| compound | theory | remark | result |
|---|---|---|---|
| ZnCdS (Zn fraction 0.3125)/InAlP (In fraction 0.75) heterojunction, (001) orientation, at the in-plane lattice constant of Zn₀.₁₈₇₅Mg₀.₈₁₂₅S | ML-HSE06+SOC | this method failed a lab check | barrier height for electrons going from Zn₀.₃₁₂₅Cd₀.₆₈₇₅S to In₀.₇₅Al₀.₂₅P 0.6 eV |
| In0.6875Al0.3125P/GaAs on GaAs(110) | ML-HSE06+SOC | this method failed a lab check | barrier height for electrons going from In₀.₆₈₇₅Al₀.₃₁₂₅P to GaAs -0.2 eV |
| GaAsSb (Sb fraction 0.8125)/In₀.₂₅Al₀.₇₅As₀.₈₇₅Sb₀.₁₂₅ heterojunction, (001) orientation, at the in-plane lattice constant of GaAs | ML-HSE06+SOC | this method failed a lab check | barrier height for electrons going from GaAs₀.₁₈₇₅Sb₀.₈₁₂₅ to In₀.₂₅Al₀.₇₅As₀.₈₇₅Sb₀.₁₂₅ -0.1 eV |
| Al₀.₃₁₂₅Ga₀.₆₈₇₅As₀.₆₈₇₅P₀.₃₁₂₅/Zn₀.₈₁₂₅Cd₀.₁₂₅Mg₀.₀₆₂₅Se heterojunction, (110) orientation, at the in-plane lattice constant of GaAs | ML-HSE06+SOC | this method failed a lab check | barrier height for electrons going from Al₀.₃₁₂₅Ga₀.₆₈₇₅As₀.₆₈₇₅P₀.₃₁₂₅ to Zn₀.₈₁₂₅Cd₀.₁₂₅Mg₀.₀₆₂₅Se -0.4 eV |
| In₀.₄₃₇₅Ga₀.₅₆₂₅As₀.₉₃₇₅Sb₀.₀₆₂₅/ZnTe heterojunction, (001) orientation, at the in-plane lattice constant of InAs | ML-HSE06+SOC | this method failed a lab check | barrier height for electrons going from In₀.₄₃₇₅Ga₀.₅₆₂₅As₀.₉₃₇₅Sb₀.₀₆₂₅ to ZnTe 1.5 eV |
| InAs0.0625P0.9375/GaSb on InP(001) | ML-HSE06+SOC | this method failed a lab check | barrier height for electrons going from InAs₀.₀₆₂₅P₀.₉₃₇₅ to GaSb 0.6 eV |
| InGaAs (In fraction 0.5625)/ZnSeTe (Te fraction 0.0625) heterojunction, (001) orientation, at the in-plane lattice constant of InP | ML-HSE06+SOC | this method failed a lab check | barrier height for electrons going from In₀.₅₆₂₅Ga₀.₄₃₇₅As to ZnSe₀.₉₃₇₅Te₀.₀₆₂₅ 0.6 eV |
| In₀.₉₃₇₅Ga₀.₀₆₂₅As₀.₆₂₅P₀.₃₇₅/InAlP (In fraction 0.6875) heterojunction, (001) orientation, at the in-plane lattice constant of InP | ML-HSE06+SOC | this method failed a lab check | barrier height for electrons going from In₀.₉₃₇₅Ga₀.₀₆₂₅As₀.₆₂₅P₀.₃₇₅ to In₀.₆₈₇₅Al₀.₃₁₂₅P 0.7 eV |